Surrogate-model predictions

With ML-predicted HSE06, we obtain for the N(O)–Cl(O) complex in C-type Y2O3 an association energy (energy released on pairing) for (Cl(O)-N(O))^1- from Cl(O)^0 + N(O)^1- of 0.14 eV.
Calculations on the Y(Al)–Hf(Al) complex in rhombohedral perovskite AlLaO3 with ML-predicted HSE06 yield an association energy (energy released on pairing) for neutral pair from neutral constituents of 0.06 eV.